Note: every value here is a machine-learned estimate of the named method's result; none was calculated or measured. Some random noise has been added.

As for an overlayer of Bi(0001) on MnP-type NiSi(111) with O at an areal density of 4.4 nm^-2 at the buried interface (remark: not checked against measurements), the interfacial work of separation (both surfaces relaxed, impurity retained by the one that binds it more strongly) with ML-predicted r2SCAN comes out at 0.5 J/m².
ML-predicted HSE06 puts the complex binding energy (sum of the two neutral formation energies minus that of the neutral pair) for HfO2 (Pca21) containing an interstitial Mn atom and interstitial Ta as nearest neighbours at about 0.9 eV.
Here the pair stabilization energy (energy saved by combining two neutral defects into a neutral complex) for the nearest-neighbour pair of one Sn atom in place of a host Si atom and Bi substituting for N in β-Si3N4 is given by ML-predicted HSE06 as about 1.9 eV.
With exchange and correlation described by ML-predicted r2SCAN, the segregation energy per atom (most stable interface position minus a position inside the semiconductor) for the Ti3Pt5 (relaxed from COD 1522192)/Si(110) interface with substitutional S on the Si site (remark: an idealized interface) is -2.30 eV.
With ML-predicted r2SCAN, the segregation energy for an extra Ag atom between lattice sites at the plane of contact between ScIr and Si(111) (remark: an idealized interface) is -1.9 eV.
Turning to the InV complex in silicon after capturing one F atom in an interstitial position (remark: all defects neutral), the ML-predicted HSE06 interstitial-to-cluster binding energy amounts to 2.20 eV.
Evaluating the pair binding strength (energy by which the neutral pair lies below its separate neutral constituents) for the nearest-neighbour pair of an interstitial Cr atom and the Br_O substitutional defect in HfO2 (P21/c) with ML-predicted HSE06 gives -0.22 eV.
The predicted interfacial work of separation for the Cr(110)/rock salt-type TiN(110) stack with 6.6e14 F atoms per square centimetre between the layers (remark: not checked against measurements), using ML-predicted r2SCAN, is 0.83 J/m².
Next is an interstitial Pd atom where Cd meets Si(111) (remark: an idealized interface), where ML-predicted r2SCAN puts the interfacial dopant segregation energy at -1.5 eV.
Here the interfacial dopant segregation energy for the Sb_Si substitutional defect at the junction of Zn (hcp) and Si(001) (remark: an idealized interface) is given by ML-predicted r2SCAN as about -1.7 eV.
Going by ML-predicted HSE06, the pair dissociation energy (energy needed to split the neutral pair into isolated neutral defects) for the nearest-neighbour pair of one W atom in place of a host Si atom and the F_i defect in SiGe, ordered as zinc blende (the real alloy is random) should be 1.30 eV.
With ML-predicted r2SCAN, the dopant segregation energy for the Lu3Si5/Ge(110) interface with Al at an interstitial site (remark: an idealized interface) is -2.4 eV.
Note that the ML-predicted r2SCAN segregation energy (final minus initial energy as the dopant leaves the semiconductor interior for the best interface site) for substitutional Al on the Si site placed at the Pt-on-Si(110) interface (remark: an idealized interface) is about -2.0 eV.
